Output of a DFT surrogate (not simulated directly):

When Ca$_{12}$Te$_3$Se$_3$S$_4$O$_2$ (space group No. 1) is calculated with ML-r2SCAN+rVV10, the DOS effective mass m*$_{DOS}$ (holes) is 1.13 m_e.